ML-r2SCAN meta-GGA gives an Ag4Cd8Ge(101) slab in I4/mmm, tetragonal a r²SCAN adsorption energy of H of 0.2 eV.